Estimated by a model fitted to DFT

compound, method, remark, work of separation per unit area [J m⁻²]
P4/mmm PdHg(110) on P63/mmc SrCuAs(0001), ML-predicted r2SCAN+rVV10, this method failed a lab check: work of separation, 1.08
manganese sulfide (100)/Ca₄Sb₂O(001) stack, ML-predicted r2SCAN+rVV10, -, 0.61
chromium nitride (100)/aluminum tetraoxycarbide (010) stack, ML-predicted r2SCAN+rVV10, -, 1.44
Fm-3m PbS(100) on P42/mnm NiF2(100), ML-predicted r2SCAN+rVV10, -, 0.36
Fm-3m La(111) on Pnnm PtGe2(101), ML-predicted r2SCAN+rVV10, -, 2.88
Hf₃Te₂(001)/ruthenium diboride (001) stack, ML-predicted r2SCAN+rVV10, -, 1.32
manganese arsenide (10-10)/ZrRh₃(100) stack, ML-predicted r2SCAN+rVV10, -, 3.24
calcium hydride bromide (001)/lanthanum ferrite (100) stack, ML-predicted r2SCAN+rVV10, -, 0.33
P63/mmc Co(10-11) on P63/mmc WSe2(0001), ML-predicted r2SCAN+rVV10, this method failed a lab check: work of separation, 0.9
I4/mcm Ta2Si(112) on R-3m LiPb(11-20), ML-predicted r2SCAN+rVV10, -, 2.06
ruthenium dioxide (110)/CuBSe₂(101) stack, ML-predicted r2SCAN+rVV10, this method failed a lab check: work of separation, 0.96
NbIr₃(110)/lanthanum tristannide (110) stack, ML-predicted r2SCAN+rVV10, -, 3.7
lanthanum tristannide (111)/TaVO₅(010) stack, ML-predicted r2SCAN+rVV10, this method failed a lab check: work of separation, 1.04
titanium cobalt antimonide (110)/sodium selenide (110) stack, ML-predicted r2SCAN+rVV10, -, 0.93
titanium(10-11)/Ti₃AlN(111) stack, ML-predicted r2SCAN+rVV10, -, 4.93
TbMg(110)/Ti₂GaN(0001) stack, ML-predicted r2SCAN+rVV10, -, 2.89
CoGa₃(111)/TiRe(111) stack, ML-predicted r2SCAN+rVV10, -, 4.41
tin(100)/dysprosium dihydride (111) stack, ML-predicted r2SCAN+rVV10, -, 1.38
Ge₂ON₂(100)/bismuth dioxide (100) stack, ML-predicted r2SCAN+rVV10, -, 0.6
Ti₃O(0001)/cesium(111) stack, ML-predicted r2SCAN+rVV10, -, 0.82
Pbcn Mo2C(010) on Fm-3m Yb(110), ML-predicted r2SCAN+rVV10, -, 2.73
scandium diboride (11-20)/InPS₄(100) stack, ML-predicted r2SCAN+rVV10, this method failed a lab check: work of separation, 2.05
vanadium monoboride (111)/copper monotelluride (001) stack, ML-predicted r2SCAN+rVV10, -, 1.15
Na₂HgO₂(001)/praseodymium oxychloride (001) stack, ML-predicted r2SCAN+rVV10, -, 0.22